A fitted model's guesses (not calculations):

crystal  symmetry  functional  electron mass m* in the basal (ab) plane [m₀]
V10Ga3Si8Pt3O40  I4/mmm, No. 139  ML-r2SCAN+U  9
SFeO2  R3m, No. 160  ML-r²SCAN  3
AgSrP  I41md, No. 109  ML-r²SCAN  0.3
Co4Ba5Cl2O10  I4/mmm, No. 139  ML-r2SCAN+U  3